# ML estimates for known or invented materials

| formula | functional | remark | work of separation [J/m²] |
|---|---|---|---|
| rhombohedral InF3(10-14) covered by rock-salt PaAs(100) | ML-r²SCAN+rVV10 | this method failed a lab check | 2.11 |
| CuPbSe2(103) (I-42d) covered by β-NaN3(01-12) | ML-r²SCAN+rVV10 | this method failed a lab check | 0.27 |